# A fitted model's guesses for known or invented materials (not simulated directly)

1. amorphous Fe82Zr9Si9: ML-DFT (r2SCAN) (remark: a learned potential made the glass; the modulus is about 15% above a fully relaxed glass's) Young's modulus 138 GPa
2. Y8Lu7InO24 (0 2 1) surface (C2): ML-DFT (r2SCAN) surface energy 1.31 J/m2
3. Ga (010) on a wolframite-structured MgWO4 (010) substrate: ML-r2SCAN+rVV10 (remark: this method failed a lab check) work of separation 0.47 J/m²
4. La6Rh5 (Amm2), (100) surface: ML-DFT (r2SCAN) work function 2.58 eV